ML estimates for possibly hypothetical materials

Crystal & Space group & System & Method & Remark & (0/−1) charge transition level above the VBM [eV] \\
\hline
Bi$_{2}$Te$_{3}$ & Pnma & Bi-site Pb & ML-HSE06 & further charges may be stable & 0.0 \\